crystal & symmetry & functional & formation energy [eV atom⁻¹] \\
\hline
Mn2PtAu8 & C2/m, monoclinic & ML-r²SCAN & -0.17 \\
NaTlTa2Se2O12 & Imm2, orthorhombic & ML-HSE06 & -1.70 \\
CuMg2Ni3(PO4)6 & P1, triclinic & ML-HSE06 & -1.88 \\
Li2LaBiTe & R-3m, rhombohedral & ML-r²SCAN & -1.21 \\